Crystal & Method & Remark & ΦBn [eV] \\
\hline
P21/c MoO2(010) on R3m KBrO3(11-20), fit 2 & ML-r2SCAN+rVV10 with HSE06 band edges & this method failed a lab check & 1.78 \\
TiAl(101) on NaInSe₂(101̄4) & ML-r2SCAN+rVV10 with HSE06 band edges & this method failed a lab check & -0.13 \\
NiSb(101̄0) on Sb₂TeSe₂(0001) & ML-r2SCAN+rVV10 with HSE06 band edges & this method failed a lab check & -0.02 \\
Al(110) on AlP(111)A & ML-r2SCAN+rVV10 with HSE06 band edges & this method failed a lab check & 0.77 \\